Estimated by a model fitted to DFT

Within ML-estimated r²SCAN+rVV10, a film of Nb3B2 (100) on KO (010) (remark: this method failed a lab check: work of separation) is found to have a work of separation of 4.68 J/m².